Approximate values from a learned model for known or invented materials (not first-principles results).

Q: What does an ML model of the study of adsorption in HSE06+D4 (starting from r²SCAN+rVV10's structures) give for a (111) slab of orthorhombic magnesium osmium hydride (Mg₂OsH₄) in Cmcm, No. 63?
A: The adsorption energy of CO by HSE06+D4 is -1.7 eV.

Q: What does ML-RPBE give for a (100) slab of orthorhombic barium molybdenum oxide (Ba₂MoO₄) in Pnma, No. 62?
A: The adsorption energy of O by RPBE is -1.0 eV.

Q: What does ML-r2SCAN give for a (012)-oriented monoclinic Cd₂Ge₂AsP₃ surface in Pc, No. 7?
A: The adsorption energy of CO by r2SCAN is -0.4 eV.

Task: estimate the ML-RPBE result for a (113̄) slab of monoclinic SrAu₂Ga₃ intermetallic in C2/m, No. 12.
Answer: adsorption energy of CH3 by RPBE 0.8 eV